Machine-learning estimates, not calculations

crystal  theory  ideal work of separation (W_sep) [J/m²]
Fd-3m LiGa(100) on P63/mmc V2AlC(0001)  ML-estimated r²SCAN+rVV10  2.85
P-4m2 InGaSb2(001) [zincblende (100)] on F-43m CdTe(110)  ML-estimated r²SCAN+rVV10  0.5